Machine-learning estimates for possibly hypothetical materials

When BaMgPH [Cc] is calculated with ML-HSE06, the estimated band gap is 2.33 eV.